Formula	Symmetry	Functional	Result
cubic Au(100)/trigonal SrMg₂As₂(0001)	-	ML-r2SCAN+rVV10	interface dipole 1.81 eV
CsCaY₅Te₆S₄	#64	ML-r2SCAN + spin-orbit coupling	valence spin splitting coefficient α 0.0000 eV Å
AgIn₅Te₄S₄	#111	ML-r2SCAN + spin-orbit coupling	r2SCAN gap with the coupling 0.62 eV
CaCr₃VS₈	#160	ML-HSE	lead of parallel spins over the best other order 3 meV per magnetic atom